Estimates for ideal, clean interfaces

film of P21/m V2O5(001) on R-3 Ba2BiSbO6(10-11) by estimated r²SCAN+rVV10 -> work of separation 0.57 J/m²